# Neural-network predictions (not calculations)

Calculations on F5 Sr1 Y1 [Immm, #71] with ML-r2SCAN shifted to the HSE06 gap yield a threshold energy for direct absorption of 1 per micrometer of 9.31 eV. Calculations on Cu1 F8 Na6 [C2/m, #12] with ML-r2SCAN shifted to the HSE06 gap yield a threshold energy for direct absorption of 1 per micrometer of 5.89 eV. Calculations on potassium magnesium vanadate [Pnma, #62] with ML-r2SCAN shifted to the HSE06 gap yield a threshold energy for direct absorption of 1 per micrometer of 5.39 eV. With ML-r2SCAN+rVV10 shifted to the HSE06 gap, we obtain for Ag2 Ba1 S1 Si1 Te3 [Cm, #8] a threshold energy for direct absorption of 1 per micrometer of 2.19 eV. Calculations on Ni1 O24 P6 Sb3 [R3, #146] with ML-r2SCAN+U shifted to the HSE06 gap yield a threshold energy for direct absorption of 1 per micrometer of 2.51 eV. Calculations on Al2 Am1 Co1 O6 [P4_2/ncm, #138] with ML-r2SCAN shifted to the HSE06 gap yield a threshold energy for direct absorption of 1 per micrometer of 2.56 eV. With ML-r2SCAN+U shifted to the HSE06 gap, we obtain for BaMnCl6 [Fm-3m] a threshold energy for direct absorption of 1 per micrometer of 2.17 eV. With ML-r2SCAN shifted to the HSE06 gap, we obtain for MgBe7Ge8F48 [Pna21] a threshold energy for direct absorption of 1 per micrometer of 8.71 eV. Calculations on Cs1 Hf2 N6 Sr2 Ta1 [I4_1/acd, #142] with ML-r2SCAN shifted to the HSE06 gap yield a threshold energy for direct absorption of 1 per micrometer of 2.37 eV. With ML-r2SCAN+rVV10 shifted to the HSE06 gap, we obtain for Bi2 Cl7 Rb1 [Cmmm, #65] a threshold energy for direct absorption of 1 per micrometer of 2.96 eV. With ML-r2SCAN shifted to the HSE06 gap, we obtain for Ag2 As1 O3 [P2_12_12_1, #19] a threshold energy for direct absorption of 1 per micrometer of 2.16 eV. Calculations on C1 P1 [C2/m, #12] with ML-r2SCAN+rVV10 shifted to the HSE06 gap yield a threshold energy for direct absorption of 1 per micrometer of 3.00 eV. With ML-r2SCAN shifted to the HSE06 gap, we obtain for NbPtGa [F-43m] a threshold energy for direct absorption of 1 per micrometer of 1.11 eV. Calculations on Ca2Be2Te3Se [Pmn21] with ML-r2SCAN+rVV10 shifted to the HSE06 gap yield a threshold energy for direct absorption of 1 per micrometer of 3.17 eV. Calculations on Mn4Cd(PO4)6 [P2] with ML-r2SCAN+U shifted to the HSE06 gap yield a threshold energy for direct absorption of 1 per micrometer of 2.69 eV. With ML-r2SCAN+rVV10 shifted to the HSE06 gap, we obtain for C5H16Cl2MgO9Cr2 [P-1, #2] a threshold energy for direct absorption of 1 per micrometer of 4.69 eV. Calculations on F5 K1 S1 [Pnma, #62] with ML-r2SCAN shifted to the HSE06 gap yield a threshold energy for direct absorption of 1 per micrometer of 6.84 eV. With ML-r2SCAN+rVV10 shifted to the HSE06 gap, we obtain for P4 Sr4 Zr1 [P2_1/c, #14] a threshold energy for direct absorption of 1 per micrometer of 2.08 eV. With ML-r2SCAN+rVV10 shifted to the HSE06 gap, we obtain for Br2 Tl1 [Pnna, #52] a threshold energy for direct absorption of 1 per micrometer of 2.62 eV. Calculations on Ge1 O6 V2 [P-1, #2] with ML-r2SCAN+U shifted to the HSE06 gap yield a threshold energy for direct absorption of 1 per micrometer of 2.52 eV. Calculations on Ag1 Cr2 O8 Sr1 [P-1, #2] with ML-r2SCAN shifted to the HSE06 gap yield a threshold energy for direct absorption of 1 per micrometer of 1.81 eV. With ML-r2SCAN shifted to the HSE06 gap, we obtain for sodium beryllate [Ibam, #72] a threshold energy for direct absorption of 1 per micrometer of 5.29 eV. Calculations on C6H4CdY2O4S3 [P2_12_12_1, #19] with ML-r2SCAN+rVV10 shifted to the HSE06 gap yield a threshold energy for direct absorption of 1 per micrometer of 4.01 eV. Calculations on neodymium cobaltate [Pm, #6] with ML-r2SCAN+U shifted to the HSE06 gap yield a threshold energy for direct absorption of 1 per micrometer of 2.75 eV. Calculations on Br2 Cd3 Cl6 In6 S4 [C2/c, #15] with ML-r2SCAN+rVV10 shifted to the HSE06 gap yield a threshold energy for direct absorption of 1 per micrometer of 2.79 eV. With ML-r2SCAN+rVV10 shifted to the HSE06 gap, we obtain for C15H16FNO2S [P-1, #2] a threshold energy for direct absorption of 1 per micrometer of 4.63 eV. Calculations on Fe3 I1 O14 Ru3 Sb1 Sr1 [Cmcm, #63] with ML-r2SCAN shifted to the HSE06 gap yield a threshold energy for direct absorption of 1 per micrometer of 1.58 eV. Calculations on Sb2 Se5 Sr2 [Ima2, #46] with ML-r2SCAN+rVV10 shifted to the HSE06 gap yield a threshold energy for direct absorption of 1 per micrometer of 0.88 eV. Calculations on sodium hexathiohypodiphosphate [C2/m, #12] with ML-r2SCAN shifted to the HSE06 gap yield a threshold energy for direct absorption of 1 per micrometer of 4.33 eV. With ML-r2SCAN shifted to the HSE06 gap, we obtain for Ca1 Cu1 O6 S2 [P2_1/c, #14] a threshold energy for direct absorption of 1 per micrometer of 3.42 eV. Calculations on Pb2 S6 Tl2 U1 [C2/m, #12] with ML-r2SCAN+rVV10 shifted to the HSE06 gap yield a threshold energy for direct absorption of 1 per micrometer of 2.61 eV. With ML-r2SCAN+rVV10 shifted to the HSE06 gap, we obtain for C10H20O2Si [P-1, #2] a threshold energy for direct absorption of 1 per micrometer of 6.55 eV.